# ML estimates

At the ML-hybrid DFT (HSE06) level, SnBaS$_{3}$ in P2$_{1}$2$_{1}$2$_{1}$, #19 shows a predicted band gap E$_{g}$ of 2.8 eV.